Surrogate-model predictions

crystal  symmetry  system  theory  result
alpha-quartz GeO2  P3121  Mn on Ge's site next to interstitial Be  ML-HSE06  binding energy Eb for Mn_Ge^{1-} + Be_i^{0} → (Mn_Ge-Be_i)^{1-} (positive means attraction) 0.86 eV
α-quartz SiO2  P3221  interstitial Li next to interstitial Li  estimated HSE06  binding energy Eb for Li_i^{1+} + Li_i^{1+} → (Li_i-Li_i)^{2+} (positive means attraction) -1.17 eV
GaAs  -  zirconium-titanium pair (Zr_Ga–Ti_Ga)  surrogate HSE06  binding energy Eb for Fermi energy at mid-gap (positive means attraction) 0.05 eV
monoclinic HfO2  P21/c  cobalt-aluminum pair (Co_i–Al_Hf)  surrogate HSE06  binding energy Eb for Al_Hf^{1-} + Co_i^{1-} → (Al_Hf-Co_i)^{2-} (positive means attraction) 0.45 eV
InGaZnO4  P2/m  Ti on Zn's site next to a vacancy of O, an ordered alloy  estimated HSE06  binding energy Eb for Ti_Zn^{2+} + v_O^{0} → (Ti_Zn-v_O)^{2+} (positive means attraction) -0.23 eV
cubic diamond (C)  -  sulfur-barium pair (S_C–Ba_C)  surrogate HSE06  binding energy Eb for Ba_C^{2-} + S_C^{1+} → (Ba_C-S_C)^{1-} (positive means attraction) 3.65 eV
wurtzite GaN  P63mc  La on Ga's site next to Sn on Ga's site  estimated HSE06  binding energy Eb for neutral pair from neutral constituents (positive means attraction) 0 eV
θ-Al2O3  C2/m  sodium-manganese pair (Na_i–Mn_Al)  ML-HSE06  binding energy Eb for Mn_Al^{0} + Na_i^{1+} → (Mn_Al-Na_i)^{1+} (positive means attraction) 0.16 eV
HfSiO4  I41/amd  Cd on Hf's site next to Mg on Si's site  ML-estimated HSE06  binding energy Eb for neutral pair from neutral constituents (positive means attraction) 1.28 eV
HfZrO4  Pc  Y on Zr's site next to a vacancy of Zr, an ordered alloy  ML-predicted HSE06  binding energy Eb for Y_Zr^{1-} + v_Zr^{0} → (Y_Zr-v_Zr)^{1-} (positive means attraction) 0.38 eV
AlN  -  sulfur-lanthanum pair (S_N–La_Al)  estimated HSE06  binding energy Eb for La_Al^{1+} + S_N^{1+} → (La_Al-S_N)^{2+} (positive means attraction) -0.26 eV
Si  -  palladium-bromine pair (Pd_Si–Br_Si)  ML-HSE06  binding energy Eb for Br_Si^{2+} + Pd_Si^{0} → (Br_Si-Pd_Si)^{2+} (positive means attraction) 1.56 eV
h-BN  -  oxygen-fluorine pair (O_i–F_N)  surrogate HSE06  binding energy Eb for Fermi energy at the valence band edge (positive means attraction) 1.64 eV
baddeleyite (ZrO2)  -  chlorine-magnesium pair (Cl_i–Mg_Zr)  ML-predicted HSE06  binding energy Eb for Fermi energy at mid-gap (positive means attraction) 1.12 eV
Ge  -  nickel-indium pair (Ni_i–In_Ge)  ML-predicted HSE06  binding energy Eb for Fermi energy at the valence band edge (positive means attraction) 0.39 eV
cubic In2O3  -  nickel-fluorine pair (Ni_i–F_O)  ML-predicted HSE06  binding energy Eb for F_O^{1+} + Ni_i^{1+} → (F_O-Ni_i)^{2+} (positive means attraction) -0.4 eV